A fitted model's guesses for possibly hypothetical materials (not calculations):

We ran ML-DFT-PBEsol on La3RuGe2(100) (Pnma) and found that its work function φ is 2.97 eV.